{"compound": "1L-PbI₂ contacted by NiSi₂(111)", "method": "ML-r2SCAN+rVV10", "unrelaxed work of separation [J/m²]": 0.24}
{"compound": "1L-ZrNCl contacted by Ru(101̄1)", "method": "ML-r2SCAN+rVV10", "unrelaxed work of separation [J/m²]": 0.52}
{"compound": "1L-Bi₂Te₃ contacted by Td-WTe₂", "method": "ML-r2SCAN+rVV10", "unrelaxed work of separation [J/m²]": 0.25}
{"compound": "1L-PtSe₂ contacted by Nb₂CS₂", "method": "ML-r2SCAN+rVV10", "unrelaxed work of separation [J/m²]": 0.31}
{"compound": "1L-PtTe₂ contacted by HfSiS", "method": "ML-r2SCAN+rVV10", "unrelaxed work of separation [J/m²]": 0.32}
{"compound": "monolayer ZrSe2 on Re(0001)", "method": "ML-r2SCAN+rVV10", "unrelaxed work of separation [J/m²]": 1.47}
{"compound": "1L-SnSe₂ contacted by In(001)", "method": "ML-r2SCAN+rVV10", "unrelaxed work of separation [J/m²]": 1.26}
{"compound": "1L-SnSe₂ contacted by PdTe₂", "method": "ML-r2SCAN+rVV10", "unrelaxed work of separation [J/m²]": 0.29}
{"compound": "monolayer PtSe2 on TaC(100)", "method": "ML-r2SCAN+rVV10", "unrelaxed work of separation [J/m²]": 1.10}
{"compound": "1L-SnSe₂ contacted by Os(0001)", "method": "ML-r2SCAN+rVV10", "unrelaxed work of separation [J/m²]": 5.05}
{"compound": "1L-α-In₂Se₃ (tetrahedral In down) contacted by Ru(0001)", "method": "ML-r2SCAN+rVV10", "unrelaxed work of separation [J/m²]": 2.20}
{"compound": "1L-PdSe₂ contacted by Cu(100)", "method": "ML-r2SCAN+rVV10", "unrelaxed work of separation [J/m²]": 2.01}
{"compound": "1L-BiOBr contacted by PdBi₂", "method": "ML-r2SCAN+rVV10", "unrelaxed work of separation [J/m²]": 0.28}
{"compound": "1L-WSSe (Se side down) contacted by Rh(111)", "method": "ML-r2SCAN+rVV10", "unrelaxed work of separation [J/m²]": 1.23}
{"compound": "1L-ZrS₂ contacted by Ir(111)", "method": "ML-r2SCAN+rVV10", "unrelaxed work of separation [J/m²]": 1.67}
{"compound": "1L-Bi₂Se₃ contacted by Ti(112̄0)", "method": "ML-r2SCAN+rVV10", "unrelaxed work of separation [J/m²]": 6.17}
{"compound": "1L-WSe₂ contacted by Ti₂CCl₂", "method": "ML-r2SCAN+rVV10", "unrelaxed work of separation [J/m²]": 0.29}
{"compound": "1L-WSe₂ contacted by Ru(101̄0)", "method": "ML-r2SCAN+rVV10", "unrelaxed work of separation [J/m²]": 1.32}
{"compound": "monolayer MoTe2 on Pt3Sn(111)", "method": "ML-r2SCAN+rVV10", "unrelaxed work of separation [J/m²]": 1.14}
{"compound": "1L-Bi₂Se₃ contacted by Ti(101̄1)", "method": "ML-r2SCAN+rVV10", "unrelaxed work of separation [J/m²]": 5.96}
{"compound": "1L-α-In₂Se₃ (octahedral In down) contacted by Ni(100)", "method": "ML-r2SCAN+rVV10", "unrelaxed work of separation [J/m²]": 4.27}
{"compound": "monolayer ZrS3 on Ru(0001)", "method": "ML-r2SCAN+rVV10", "unrelaxed work of separation [J/m²]": 2.99}
{"compound": "monolayer Bi2Se3 on Al(100)", "method": "ML-r2SCAN+rVV10", "unrelaxed work of separation [J/m²]": 0.55}
{"compound": "1L-MoS₂ contacted by WSi₂(110)", "method": "ML-r2SCAN+rVV10", "unrelaxed work of separation [J/m²]": 0.95}
{"compound": "1L-GaTe contacted by IrO₂(110)", "method": "ML-r2SCAN+rVV10", "unrelaxed work of separation [J/m²]": 0.65}
{"compound": "1L-PdSe₂ contacted by V(110)", "method": "ML-r2SCAN+rVV10", "unrelaxed work of separation [J/m²]": 5.47}
{"compound": "1L-SnSe contacted by NiSi₂(111)", "method": "ML-r2SCAN+rVV10", "unrelaxed work of separation [J/m²]": 0.98}
{"compound": "monolayer α-In2Se3 (tetrahedral In down) on NiSi2(111)", "method": "ML-r2SCAN+rVV10", "unrelaxed work of separation [J/m²]": 0.29}
{"compound": "1L-arsenene contacted by Pb(111)", "method": "ML-r2SCAN+rVV10", "unrelaxed work of separation [J/m²]": 0.41}
{"compound": "monolayer ZrNCl on ZrSiTe", "method": "ML-r2SCAN+rVV10", "unrelaxed work of separation [J/m²]": 0.22}
{"compound": "monolayer WSe2 on RuO2(110)", "method": "ML-r2SCAN+rVV10", "unrelaxed work of separation [J/m²]": 0.42}
{"compound": "1L-GaSe contacted by Cr(100)", "method": "ML-r2SCAN+rVV10", "unrelaxed work of separation [J/m²]": 4.18}